Estimates, from a fitted model

For each compound: ML-estimated lattice contribution to the thermal conductivity [W/(m K)]; ML-estimated thermal conductivity κ [W/mK]; ML-estimated bulk modulus [GPa]; ML-estimated ΔH_f [eV per atom]
Na3Hf3Zn3As6P is 1.69 1.7 53 -0.73
CaCuSi is 4.29 28 67 -0.41
BiTe$_3$ is 1.43 5.6 33.0 -0.12
tantalum vanadium silicide Ta$_2$V$_{3.45}$Si$_{0.55}$ is 12.6 11 200 -0.24
gold tin phosphide Au$_2$SnP$_2$ is 2.61 21 88 -0.12
YbSb2In2 is 2.07 2.0 46.5 -0.50
calcium nickel phosphide Ca$_{0.93}$Ni$_{13.07}$P$_7$ is 3.34 13 173 -0.61
calcium iron ruthenium antimonide Ca$_{0.98}$Fe$_{2.4}$Ru$_{1.6}$Sb$_{12.08}$ is 1.53 1.6 94 -0.23
barium indium antimonide Ba$_3$InSb$_3$ is 0.74 0.77 30.1 -1.02
CrSb$_2$Te (space group Im$\bar{3}$, no. 204) is 2.31 6.1 57 -0.17
S$_{0.03}$Ge$_{0.97}$P$_{0.98}$ is 9.7 11 37.3 -0.12
chromium niobium manganese antimonide Cr$_{0.0405}$Nb$_{0.7695}$MnSb is 3.84 8 105 -0.27
AsOPt is 7.6 14 173 -0.73
Y2Se3 is 2.83 2.6 55 -2.14
intermetallic GdErPt is 2.94 6.9 83 -0.99
STeTi is 3.72 4.2 34.3 -1.13
europium sulfide Eu$_2$S$_3$ is 2.37 1.9 81 -2.18
SmMg₂O₂ is 7.4 24 93 -2.47
manganese platinum phosphide Mn$_6$Pt$_{16}$P$_7$ is 1.90 8 181 -0.54
GeNi$_2$Ti is 2.64 9 169 -0.57
intermetallic BaNi$_2$Bi$_2$ is 1.60 10 52 -0.40
RuGe0.26Sb2Te0.74 is 1.58 2.2 87 -0.29
intermetallic Nd$_2$Mg$_2$Eu is 2.46 10 26.5 -0.13
intermetallic WTaV is 32.3 45 243 -0.06